Properties predicted by machine learning for known or invented materials

When ZnCo₂SbO₆ [P1, no. 1] (T = 300 K) is calculated with ML-r2SCAN+U, the thermal-conductivity-weighted median phonon group velocity is 3.22 km s⁻¹.
When ZnMg4O5 [C2/m] (at 300 K) is calculated with ML-r2SCAN+U, the thermal-conductivity-weighted median phonon group velocity is 5.03 km s⁻¹.
When Sr₂LaV₅O₁₆ [I4₁/a, no. 88] (T = 300 K) is calculated with ML-r2SCAN, the thermal-conductivity-weighted median phonon group velocity is 2.48 km s⁻¹.
When Ag₂Al₂PdS₆ [P1, no. 1] (T = 300 K) is calculated with ML-r2SCAN, the thermal-conductivity-weighted median phonon group velocity is 1.81 km s⁻¹.
When Na5Ge4BSe2O18 [P21] (at 300 K) is calculated with ML-r2SCAN, the thermal-conductivity-weighted median phonon group velocity is 2.48 km s⁻¹.
When CaAsGe [C2, no. 5] (T = 300 K) is calculated with ML-r2SCAN, the thermal-conductivity-weighted median phonon group velocity is 2.14 km s⁻¹.
We ran ML-r2SCAN on CaTiTeO₆ [Pna2₁, no. 33] (T = 300 K) and found that its thermal-conductivity-weighted median phonon group velocity is 3.48 km s⁻¹.
We ran ML-r2SCAN+rVV10 on YAl3Te4 [P63mc] (at 300 K) and found that its thermal-conductivity-weighted median phonon group velocity is 1.77 km s⁻¹.
We ran ML-r2SCAN+rVV10 on Ba₂AlSbO [P2₁/m, no. 11] (T = 300 K) and found that its thermal-conductivity-weighted median phonon group velocity is 1.81 km s⁻¹.
When NaCaH₃ [Pm-3m, no. 221] (T = 300 K) is calculated with ML-r2SCAN, the thermal-conductivity-weighted median phonon group velocity is 3.68 km s⁻¹.
We ran ML-r2SCAN on La3WO6(BO3) [P63] (at 300 K) and found that its thermal-conductivity-weighted median phonon group velocity is 2.43 km s⁻¹.
When spinel Y₂ZnSe₄ (T = 300 K) is calculated with ML-r2SCAN, the thermal-conductivity-weighted median phonon group velocity is 2.10 km s⁻¹.
When InAsSe₄ [I222, no. 23] (T = 300 K) is calculated with ML-r2SCAN+rVV10, the thermal-conductivity-weighted median phonon group velocity is 1.54 km s⁻¹.
We ran ML-r2SCAN+rVV10 on Ga₂ZrSe₄ [P-1, no. 2] (T = 300 K) and found that its thermal-conductivity-weighted median phonon group velocity is 1.90 km s⁻¹.
When La₂WO₆ [P2₁/c, no. 14] (T = 300 K) is calculated with ML-r2SCAN, the thermal-conductivity-weighted median phonon group velocity is 2.18 km s⁻¹.
We ran ML-r2SCAN on Sr₃Cu₂Cd₂P₄ [P-3m1, no. 164] (T = 300 K) and found that its thermal-conductivity-weighted median phonon group velocity is 2.39 km s⁻¹.
When Y₃B₁₇O₃₀ [P2₁2₁2, no. 18] (T = 300 K) is calculated with ML-r2SCAN, the thermal-conductivity-weighted median phonon group velocity is 3.11 km s⁻¹.
When BaY₂Si₂O₇F₂ [P-1, no. 2] (T = 300 K) is calculated with ML-r2SCAN, the thermal-conductivity-weighted median phonon group velocity is 2.89 km s⁻¹.
We ran ML-r2SCAN on SnSi2Se6 [C2/c] (at 300 K) and found that its thermal-conductivity-weighted median phonon group velocity is 1.64 km s⁻¹.
We ran ML-r2SCAN+U on LiCaCrH6 [P-31c] (at 300 K) and found that its thermal-conductivity-weighted median phonon group velocity is 3.84 km s⁻¹.
We ran ML-r2SCAN+rVV10 on BaNiS₂ [Cmcm, no. 63] (T = 300 K) and found that its thermal-conductivity-weighted median phonon group velocity is 2.14 km s⁻¹.
When Cu₂CdHfTe₂S₂ [Fmm2, no. 42] (T = 300 K) is calculated with ML-r2SCAN, the thermal-conductivity-weighted median phonon group velocity is 1.61 km s⁻¹.
We ran ML-r2SCAN+rVV10 on Fr₄HfTe₄ [P4₂/nmc, no. 137] (T = 300 K) and found that its thermal-conductivity-weighted median phonon group velocity is 1.000 km s⁻¹.
We ran ML-r2SCAN on CaZnB₂O₅ [C2, no. 5] (T = 300 K) and found that its thermal-conductivity-weighted median phonon group velocity is 3.25 km s⁻¹.